Values estimated by a neural network (not simulated directly):

crystalline BaTa deposited on a-HfO2
functional: ML-DFT (r2SCAN)
remark: a learned potential made the glass
W_sep (unrelaxed): 2.63 J/m^2

Pmmn Ag3Sn(100) on Pna21 MgGeN2(120)
functional: ML-r2SCAN+rVV10 with HSE06 band edges
remark: this method failed a lab check
ΦBn: 2.11 eV

two-layer YTe3 slab
functional: ML-r2SCAN+rVV10
remark: this method failed a lab check
work of separation W_sep: 0.380 J/m^2

zinc orthostannate (space group Cmmm, no. 65), Cl substituting for O, in the growth limit that most favours this defect
functional: ML-r2SCAN with HSE06 band edges
remark: further charges may be stable
energy of defect formation with the Fermi level at the gap centre: 0.27 eV

body-centered cubic K(110)/hexagonal BaAgSb(0001), coincidence cell 2
functional: ML-r2SCAN+rVV10 with HSE06 band edges
remark: this method failed a lab check
ΦBn: 0.40 eV

Sr2ZrGeO6 (space group I4/m)
functional: ML-DFT (r2SCAN)
remark: without LO-TO splitting
ω_max(Γ): 811 1/cm

Mn3Sn3RuSi2AsO8 (space group R3, no. 146)
functional: ML-r2SCANh
E_form: -1.79 eV atom⁻¹

amorphous SiYOxNy (Si:Y = 95:5, O:N = 37:63)
functional: ML-r2SCAN+rVV10
remark: a learned potential made the glass
formation energy per atom: -1.72 eV atom⁻¹

Ba4Mg2B3C9O15N9 (space group P1)
functional: ML-hybrid DFT (HSE06)
E_form: -1.60 eV atom⁻¹

trigonal Mg3Sb2(0001) on a monoclinic Pd7Se2(001) substrate
functional: ML-r2SCAN+rVV10
remark: this method failed a lab check
W_sep: 2.23 J/m^2

K2LuIO6 (space group Fm-3m, no. 225), (110) slab, from the bulk band edges
functional: ML-hybrid DFT (HSE06)
E_vac − E_VBM: 7.73 eV

BaNiFeIn2 (space group P4/nmm, no. 129)
functional: ML-DFT (r2SCAN)
plasma frequency ωp: 2.84 eV

amorphous Zn0.61Ta0.39O1.585
functional: ML-r2SCAN+rVV10
remark: a learned potential made the glass
mass per unit volume: 6.93 g/cc

SiBi2Te6 (space group R3, no. 146)
functional: ML-hybrid DFT (HSE06)
electronic dielectric constant: 17.0

B2WO5 (space group I41/amd), (001) surface
functional: ML-r2SCAN+U
E_vac − E_VBM: 5.72 eV

K4LiLa3F12 (space group Im-3m, no. 229)
functional: ML-DFT (r2SCAN)
E_form: -3.53 eV atom⁻¹

amorphous Zn44Sn37Si19 oxide
functional: ML-r2SCAN+rVV10
remark: a learned potential made the glass
formation energy per atom: -1.95 eV atom⁻¹

O9H5N3 (space group P21/c, no. 14), P substituting for N
functional: ML-r2SCAN+rVV10 with HSE06 band edges
remark: further charges may be stable
charge-state transition level (+/0) referenced to the VBM: 1.41 eV

Ca3AlSbP2 (space group C222, no. 21)
functional: ML-r2SCAN+rVV10
electron band mass: 0.42 m_0

Ho4Hf3Sn3S12 (space group P63/mmc, no. 194)
functional: ML-DFT (r2SCAN)
remark: 4f levels left out
predicted band gap: 0.00 eV

MnFe3ScIn3O12 (space group Pmma), (001) surface, from the bulk band edges
functional: ML-hybrid DFT (HSE06)
E_vac − E_VBM: 6.51 eV

MgMnFeCo (space group I4/mmm)
functional: ML-DFT (r2SCAN)
E_form: 0.09 eV atom⁻¹

amorphous Ge0.23As0.04Te0.38S0.35
functional: ML-r2SCAN+D3
remark: a learned potential made the glass
formation energy per atom: -0.09 eV atom⁻¹

ZnGaAlO4 (space group C2/m, no. 12)
functional: ML-DFT (r2SCAN)
remark: without LO-TO splitting
ω_max(Γ): 742 1/cm